MgTiZn3 [Cmcm] | ML-r2SCAN | volume per atom: 16 Å³/atom